Estimated by a model fitted to DFT

[estimated HSE06] theta-Al₂O₃ (C2/m, monoclinic), S-Mg pair (SO–MgAl): binding energy E_b (Mg(Al)[-1] + S(O)[0] -> (Mg(Al)–S(O))[-1], energy cost of separating the pair) = 0.09 eV
[ML-predicted HSE06] rutile O₂Sn (P4₂/mnm, tetragonal), Be-B pair (Beᵢ–B(Sn)): binding energy E_b (Fermi energy at the conduction band edge, energy cost of separating the pair) = 2.13 eV
[ML-predicted HSE06] wurtzite ZnO (P63mc), As on Zn's site next to interstitial Cr: binding energy E_b (As(Zn)[+3] + Crᵢ[+2] -> (As(Zn)–Crᵢ)[+5], energy cost of separating the pair) = -2.19 eV
[estimated HSE06] monoclinic HfO2 (P21/c), As on O's site next to interstitial Ni: binding energy E_b (As(O)[-1] + Niᵢ[0] -> (As(O)–Niᵢ)[-1], energy cost of separating the pair) = 0.8 eV
[ML-estimated HSE06] 4H-SiC (P63mc), Sn on C's site next to a vacancy of Si (remark: shallow levels aren't counted): (+2/+1) CTL above the VBM = 0.52 eV
[estimated HSE06] TeZn (F4̄3m, cubic), Ti-Mg pair (TiZn–MgZn): binding energy E_b (neutral defects, energy cost of separating the pair) = 0.1 eV
[ML-predicted HSE06] zincblende AsGa, Sb-S pair (SbGa–SAs) (remark: shallow levels aren't counted): (+2/+1) CTL above the VBM = 0.74 eV
[estimated HSE06] quartz-type GeO₂, P-As pair (PGe–AsO): binding energy E_b (As(O)[+1] + P(Ge)[+1] -> (As(O)–P(Ge))[+2], energy cost of separating the pair) = -0.32 eV
[surrogate HSE06] HfSiO4 (I41/amd), Se migration by the interstitial mechanism, zircon-type, charge +2: migration barrier = 1.16 eV
[ML-HSE06] monoclinic Ga₂O₃, O-F pair (Oᵢ–Fᵢ): binding energy E_b (Fᵢ[+1] + Oᵢ[+1] -> (Fᵢ–Oᵢ)[+2], energy cost of separating the pair) = 0.26 eV
[surrogate HSE06] monoclinic O₂Zr (P2₁/c, monoclinic), Zn-Nb pair (ZnZr–NbZr): binding energy E_b (Nb(Zr)[0] + Zn(Zr)[-2] -> (Nb(Zr)–Zn(Zr))[-2], energy cost of separating the pair) = 0.16 eV
[ML-predicted HSE06] HfZrO4 (Pc), Ge on Zr's site next to Si on O's site, an ordered alloy: binding energy E_b (neutral defects, energy cost of separating the pair) = 2 eV
[estimated r2SCAN] TiO2 (P42/mnm), As migration by the interstitial mechanism, rutile, charge -1: migration barrier = 0.97 eV
[ML-predicted HSE06] alpha-OSn (P4/nmm, tetragonal), vacancy-Ge pair (VSn–GeSn): binding energy E_b (Ge(Sn)[0] + V(Sn)[-2] -> (Ge(Sn)–V(Sn))[-2], energy cost of separating the pair) = 0.07 eV
[ML-predicted HSE06] rhombohedral AlLaO₃, Ta-Ca pair (TaLa–CaLa): binding energy E_b (Ca(La)[-1] + Ta(La)[0] -> (Ca(La)–Ta(La))[-1], energy cost of separating the pair) = 0.09 eV
[ML-predicted HSE06] diamond (C), P-Au pair (PC–AuC) (remark: shallow levels aren't counted): (-1/-2) CTL above the VBM = 4.09 eV